Estimates from a network trained on simulations (not first-principles results).

| crystal | symmetry | theory | electron effective mass m* [m_0] |
|---|---|---|---|
| Cs3 H7 Mn1 | No. 127 | ML-r²SCAN+U | 1.69 |